BaSrRhAs (011) [#38] / ML-r²SCAN+rVV10 / work function: 2.23 eV
GaN/Ta0.9Ge0.1O2.45 interface / ML-r²SCAN with hybrid band edges (remark: a learned potential made the glass; this method failed a lab check) / electron barrier: 1.30 eV
Pu2BiF [R-3m] / ML-r²SCAN+rVV10 / energy of formation: -1.83 eV per atom
In2SnB24Ru15Pt2 [R-3m] / ML-r2SCAN / shear modulus: 119 GPa